ML-r²SCAN + SOC gives monoclinic Ba8Ra12As5P5Cl10 (P2/m) a bandgap (r2SCAN, SOC included) of 1.1 eV.

ML-r²SCAN + SOC predicts that triclinic cesium silver sulfide CsAgS6 (P-1) has a bandgap (r2SCAN, SOC included) of 1.4 eV.

ML-r²SCAN + SOC gives monoclinic yttrium silver telluride Y5AgTe8 (Cc) a bandgap (r2SCAN, SOC included) of 0.8 eV.

ML-r²SCAN + SOC predicts that rhombohedral lithium iridium oxide LiIrO2 (R-3m) has a bandgap (r2SCAN, SOC included) of 1.9 eV.

ML-r²SCAN + SOC predicts that triclinic C16H12F3NO3 (P-1) has a bandgap (r2SCAN, SOC included) of 2.6 eV.

ML-r²SCAN + SOC predicts that (C12H14N2)Br2 (P-1) has a bandgap (r2SCAN, SOC included) of 2.7 eV.

ML-r²SCAN + SOC predicts that triclinic Ge26I18Cl6FeN10S2 (P-1) has a bandgap (r2SCAN, SOC included) of 1.1 eV.

ML-r²SCAN + SOC predicts that rhombohedral RaMn3Sn2Ti2O12 (R3m) has a bandgap (r2SCAN, SOC included) of 1.3 eV.

ML-r²SCAN + SOC gives triclinic Ti4Sn14IrSbO40 (P-1) a bandgap (r2SCAN, SOC included) of 0.8 eV.

ML-r²SCAN + SOC predicts that monoclinic potassium thallium fluoride K2TlF3 (C2/m) has a bandgap (r2SCAN, SOC included) of 4.1 eV.

ML-r²SCAN + SOC gives monoclinic rubidium iridium oxide Rb2IrO4 (C2) a bandgap (r2SCAN, SOC included) of 0.6 eV.

ML-r²SCAN + SOC predicts that triclinic B9H11NO6S (P-1) has a bandgap (r2SCAN, SOC included) of 3.9 eV.

ML-r²SCAN + SOC gives tetragonal AgMg2BSe4 (I-42m) a bandgap (r2SCAN, SOC included) of 2.4 eV.

ML-r²SCAN + SOC predicts that orthorhombic yttrium aluminum sulfide YAlS3 (Pnma) has a bandgap (r2SCAN, SOC included) of 2.5 eV.

ML-r²SCAN + SOC predicts that orthorhombic lanthanum gold tin telluride LaAuSnTe3 (Cmcm) has a bandgap (r2SCAN, SOC included) of 0.4 eV.

ML-r²SCAN + SOC gives hexagonal RbKAgSeCl (P63mc) a bandgap (r2SCAN, SOC included) of 1.3 eV.

ML-r²SCAN + SOC gives orthorhombic rubidium silver cadmium hydride Rb2AgCdH5 (Cmc21) a bandgap (r2SCAN, SOC included) of 2.7 eV.

ML-r²SCAN + SOC gives monoclinic CsKPo2Te2I2O16 (Cc) a bandgap (r2SCAN, SOC included) of 2.6 eV.

ML-r²SCAN + SOC gives rhombohedral beryllium molybdenum nitride Be3MoN4 (R3m) a bandgap (r2SCAN, SOC included) of 2.2 eV.

ML-r²SCAN + SOC predicts that Cu2PO3 (C2/c) has a bandgap (r2SCAN, SOC included) of 1.1 eV.

ML-r²SCAN + SOC predicts that Li(NH3)2NH2 (C2221) has a bandgap (r2SCAN, SOC included) of 3.3 eV.

ML-r²SCAN + SOC gives InAs3(PO4)6 (R3) a bandgap (r2SCAN, SOC included) of 3.1 eV.

ML-r²SCAN + SOC gives rhombohedral silver yttrium scandium sulfide Ag4Y3ScS8 (R-3m) a bandgap (r2SCAN, SOC included) of 1.8 eV.

ML-r²SCAN + SOC gives monoclinic calcium tin telluride Ca5SnTe6 (C2/m) a bandgap (r2SCAN, SOC included) of 1.9 eV.